Crystal & Functional & Remark & Work of separation per unit area [J/m^2] \\
\hline
YSb(100) (Fm3̄m)/Mo₃Si(110) (Pm3̄n) interface & ML-r2SCAN+rVV10 & this method failed a lab check & 2.59 \\
Rh(110) (Fm3̄m)/Na₂O(111) (Fm3̄m) interface & ML-r2SCAN+rVV10 & this method failed a lab check & 1.06 \\
TiAl₃(001) (I4/mmm)/AgLaOS(001) (P4/nmm) interface & ML-r2SCAN+rVV10 & this method failed a lab check & 2.17 \\
TaSb₂(101̄) (C2/m)/WSi₂(110) (I4/mmm) interface & ML-r2SCAN+rVV10 & this method failed a lab check & 1.68 \\
Zr₂Ni(110) (I4/mcm)/Tl(111) (Fm3̄m) interface & ML-r2SCAN+rVV10 & this method failed a lab check & 2.27 \\
R-3 BaSnF6(10-10) on Amm2 BaTiO3(100) & ML-r2SCAN+rVV10 & this method failed a lab check & 0.98 \\
MgO₂H₂(0001) (P3̄m1)/CoAl(110) (Pm3̄m) interface & ML-r2SCAN+rVV10 & this method failed a lab check & 0.31 \\
CrB(111) (Cmcm)/Ag(100) (Fm3̄m) interface & ML-r2SCAN+rVV10 & this method failed a lab check & 2.41 \\
Zr₃Al₃C₅(0001) (P6₃/mmc)/BaTiO₃(100) (Amm2) interface & ML-r2SCAN+rVV10 & this method failed a lab check & 2.55 \\
RhSi(100) (P2₁3)/CaSb₂O₆(112̄0) (P3̄1m) interface & ML-r2SCAN+rVV10 & this method failed a lab check & 1.97 \\
Ba₃In₂O₆(001) (I4/mmm)/RuSi(100) (P2₁3) interface & ML-r2SCAN+rVV10 & this method failed a lab check & 1.75 \\
Pt(100) (Fm3̄m)/CuGaSe₂(101) (I4̄2d) interface & ML-r2SCAN+rVV10 & this method failed a lab check & 2.19 \\
Cmmm Nb5B6(010) on P21/c ZrO2(110) & ML-r2SCAN+rVV10 & this method failed a lab check & 2.25 \\
TaAs(001) (I4₁md)/WSe₂(0001) (P6₃/mmc) interface & ML-r2SCAN+rVV10 & this method failed a lab check & 1.54 \\
PtIn₂(110) (Fm3̄m)/Cu₂O(110) (Pn3̄m) interface & ML-r2SCAN+rVV10 & this method failed a lab check & 1.62 \\
BeO(112̄0) (P6₃mc)/Cu₃NbSe₄(100) (P4̄3m) interface & ML-r2SCAN+rVV10 & this method failed a lab check & 0.52 \\
R-3m MoB2(10-14) on I-42d CuGaSe2(110) & ML-r2SCAN+rVV10 & this method failed a lab check & 1.41 \\
ScAl₃(111) (Pm3̄m)/RbHoSe₂(101̄4) (R3̄m) interface & ML-r2SCAN+rVV10 & this method failed a lab check & 0.68 \\
Pnma Ir2Si(100) on F-43m ZnS(110) & ML-r2SCAN+rVV10 & this method failed a lab check & 2.01 \\
Pmmn Ag3Sn(100) on Pnnm CuSe2(101), fit 2 & ML-r2SCAN+rVV10 & this method failed a lab check & 1.02 \\
AgAlSe₂(110) (I4̄2d)/SiO₂(101̄0) (P3₂21) interface & ML-r2SCAN+rVV10 & this method failed a lab check & 1.88 \\
Nb₅Te₄(110) (I4/m)/AlAsO₄(0001) (P3₁21) interface & ML-r2SCAN+rVV10 & this method failed a lab check & 0.81 \\
Ni₃Si(110) (Pm3̄m)/TiSi(110) (Pnma) interface & ML-r2SCAN+rVV10 & this method failed a lab check & 4.61 \\
CaHCl(001) (P4/nmm)/RbAlF₄(001) (P4/mbm) interface & ML-r2SCAN+rVV10 & this method failed a lab check & 0.12 \\